Surrogate-model predictions

1. HfSiO4 in I41/amd, no. 141, Mn_i-As_Si pair: ML-estimated HSE06 (remark: shallow levels aren't counted) (−2/−3) thermodynamic transition level below the conduction band edge 0.5 eV
2. HfZrO4 in Pc, Na on Hf's site next to Ti on Hf's site, an ordered alloy: estimated HSE06 (remark: shallow levels aren't counted) (−3/−4) thermodynamic transition level below the conduction band edge 1.18 eV
3. ferroelectric orthorhombic HfO2, V_Hf-Na_Hf pair: ML-predicted HSE06 (remark: shallow levels aren't counted) (−2/−3) thermodynamic transition level below the conduction band edge 4.24 eV
4. h-BN in P63/mmc, interstitial Fe next to interstitial vanadium (V, which isn't a vacancy): surrogate HSE06 (remark: shallow levels aren't counted) (+1/0) thermodynamic transition level below the conduction band edge 2.19 eV
5. theta-Al2O3 in C2/m, C on O's site next to Mg on Al's site: estimated HSE06 (remark: shallow levels aren't counted) (+5/+4) thermodynamic transition level below the conduction band edge 6.09 eV